Estimates from a network trained on simulations for real and hypothetical materials (not calculations).

With ML-DFT (r2SCAN), we obtain for HgPa2F9 (space group Pm) a K0 of 53 GPa. Calculations on cubic AcSb (space group Fm-3m, No. 225) with ML-DFT (r2SCAN) yield a K0 of 50 GPa. Calculations on orthorhombic SrGaAlGeAs4 (space group P222, No. 16) with ML-DFT (r2SCAN) yield a K0 of 55 GPa. With ML-DFT (r2SCAN), we obtain for trigonal Hf10Ge7 (space group P-31m, No. 162) a K0 of 141 GPa. With ML-DFT (r2SCAN), we obtain for cubic Ho4PdCd (space group F-43m, No. 216) a K0 of 63 GPa. With ML-DFT-PBEsol, we obtain for tetragonal Pd2Tc3 (space group I4/mmm, No. 139) a K0 of 275 GPa. Calculations on Zr2Si2AsSe (space group P4/nmm) with ML-DFT (r2SCAN) yield a K0 of 116 GPa. With ML-DFT (r2SCAN), we obtain for rhombohedral Li12Ag6In (space group R-3, No. 148) a K0 of 33 GPa. With ML-r2SCAN+U, we obtain for BNi3O8 (space group C2/m) a K0 of 112 GPa. Calculations on tetragonal HfNb5Mo6 (space group P4/mmm, No. 123) with ML-DFT (r2SCAN) yield a K0 of 213 GPa. Calculations on In3S (space group P42/n) with ML-DFT (r2SCAN) yield a K0 of 32 GPa. Calculations on TlScZr2Se6 (space group Cmc21) with ML-r2SCAN+rVV10 yield a K0 of 32 GPa. With ML-DFT (r2SCAN), we obtain for tetragonal Ba2Sb3TePd18 (space group P4/mmm, No. 123) a K0 of 115 GPa. Calculations on tetragonal Ta8Mo7S (space group P4mm, No. 99) with ML-r2SCAN+rVV10 yield a K0 of 219 GPa. With ML-DFT (r2SCAN), we obtain for orthorhombic ScMn6Al6 (space group Imm2, No. 44) a K0 of 87 GPa. With ML-DFT-PBEsol, we obtain for orthorhombic Al5B3MoRu6W (space group Immm, No. 71) a K0 of 251 GPa. Calculations on rhombohedral EuZnSn4Sb2 (space group R3m, No. 160) with ML-r2SCAN+rVV10 yield a K0 of 44 GPa. Calculations on triclinic Mg3ZrO5 (space group P-1, No. 2) with ML-DFT (r2SCAN) yield a K0 of 144 GPa. Calculations on orthorhombic In2AlAs3 (space group C2221, No. 20) with ML-r2SCAN+rVV10 yield a K0 of 65 GPa. With ML-DFT (r2SCAN), we obtain for trigonal ZnZrN2 (space group P3m1, No. 156) a K0 of 194 GPa. Calculations on triclinic Mo2Sn30Ge15Si15As2 (space group P1, No. 1) with ML-DFT (r2SCAN) yield a K0 of 58 GPa. With ML-DFT (r2SCAN), we obtain for Sr2LaPd2 (space group P4/mbm) a K0 of 41 GPa. With ML-DFT (r2SCAN), we obtain for hexagonal Sc2SbSe (space group P63/mmc, No. 194) a K0 of 78 GPa. Calculations on monoclinic Mn12AlCo2Ni (space group C2/m, No. 12) with ML-DFT (r2SCAN) yield a K0 of 100 GPa.